Surrogate-model predictions

ML-r2SCAN+rVV10 predicts that the Hf (0001)/Ti-terminated Ti$_2$SnC (0001) interface (remark: this method has passed no lab check, and failed one on pairs that react) has a W$_{sep}$ of 4.02 J/m².
ML-r2SCAN+rVV10 predicts that Cmcm Fe$_3$Al$_2$Si$_4$ (001)/Cmcm ScSi (111) has a W$_{sep}$ of 2.75 J/m².
ML-r2SCAN+rVV10 predicts that Ibam SiSe$_2$ (010)/P6$_3$/mmc LaSeF (10$\bar{1}$0) has a W$_{sep}$ of 0.31 J/m².
ML-r2SCAN+rVV10 predicts that P4/mmm FeNi (001)/R$\bar{3}$ Pd$_{20}$Te$_7$ (11$\bar{2}$0) has a W$_{sep}$ of 3.04 J/m².
ML-r2SCAN+rVV10 predicts that Cmcm YGe$_3$ (010)/Cmce Ba$_2$PdF$_6$ (100) (remark: this method failed a lab check: work of separation) has a W$_{sep}$ of 2.51 J/m².
ML-r2SCAN+rVV10 gives I4/mmm Y$_2$BiO$_2$ (001)/Fd$\bar{3}$m Ca$_2$Ta$_2$O$_7$ (100) (remark: this method failed a lab check: work of separation) a W$_{sep}$ of 1.81 J/m².
ML-r2SCAN+rVV10 gives R$\bar{3}$m Ca$_2$AsI (10$\bar{1}$4)/Fm$\bar{3}$m NaCl (100) a W$_{sep}$ of 0.33 J/m².
ML-r2SCAN+rVV10 gives C2/m CoGe(110) on P63/mmc Cr2AlC(0001) a W$_{sep}$ of 4.56 J/m².
ML-r2SCAN+rVV10 predicts that Pm$\bar{3}$m YPt$_3$ (110)/P6$_3$/mmc InGaO$_3$ (11$\bar{2}$0) (remark: this method failed a lab check: work of separation) has a W$_{sep}$ of 2.23 J/m².
ML-r2SCAN+rVV10 gives Fd-3m ScNi2(100) on I4/mcm Mo5Si3(100) a W$_{sep}$ of 4.32 J/m².
ML-r2SCAN+rVV10 predicts that P6/mmm YSi$_2$ (10$\bar{1}$0)/F$\bar{4}$3m GaAs (100) (remark: this method failed a lab check: work of separation) has a W$_{sep}$ of 2.12 J/m².
ML-r2SCAN+rVV10 gives P6/mmm YGa2(0001) on Im-3m Fe(110) a W$_{sep}$ of 3.32 J/m².
ML-r2SCAN+rVV10 gives P4132 Nb3Al2C(100) on R-3m Bi4Se3(0001) a W$_{sep}$ of 1.79 J/m².
ML-r2SCAN+rVV10 predicts that Pm$\bar{3}$m YPt$_3$ (100)/I4/mcm V$_5$Si$_3$ (100) has a W$_{sep}$ of 5.12 J/m².
ML-r2SCAN+rVV10 gives R-3m Ti8C5(0001) on R-3m RbSmO2(0001) (remark: this method failed a lab check: work of separation) a W$_{sep}$ of 0.49 J/m².
ML-r2SCAN+rVV10 predicts that Pa$\bar{3}$ SrN$_2$O$_6$ (110)/P$\bar{4}$3m Cu$_3$TaSe$_4$ (110) has a W$_{sep}$ of 0.56 J/m².
ML-r2SCAN+rVV10 gives Fd$\bar{3}$m YRh$_2$ (110)/P$\bar{3}$1m Ta$_2$N (10$\bar{1}$0) a W$_{sep}$ of 3.97 J/m².
ML-r2SCAN+rVV10 predicts that F-43m BP(100) on Fm-3m CeO2(111) has a W$_{sep}$ of 2.62 J/m².
ML-r2SCAN+rVV10 gives Pnnm RuSb$_2$ (010)/F$\bar{4}$3m ZnTe (110) a W$_{sep}$ of 0.97 J/m².
ML-r2SCAN+rVV10 predicts that Pm$\bar{3}$m NdCd (100)/Fm$\bar{3}$m ErSb (100) has a W$_{sep}$ of 1.73 J/m².
ML-r2SCAN+rVV10 gives C2/m BaBiO3(010) on P4/nmm LaCuOSe(100) a W$_{sep}$ of 1.37 J/m².
ML-r2SCAN+rVV10 predicts that I4/mmm OsAl$_2$ (001)/Pnma BaBr$_2$ (100) has a W$_{sep}$ of 0.46 J/m².
ML-r2SCAN+rVV10 gives Pm$\bar{3}$m RuAl (110)/C2/m AlWO$_4$ (20$\bar{1}$) (remark: this method failed a lab check: work of separation) a W$_{sep}$ of 1.22 J/m².
ML-r2SCAN+rVV10 predicts that Pm$\bar{3}$m VTc (110)/Ia$\bar{3}$ Tm$_2$O$_3$ (110) (remark: this method failed a lab check: work of separation) has a W$_{sep}$ of 2.31 J/m².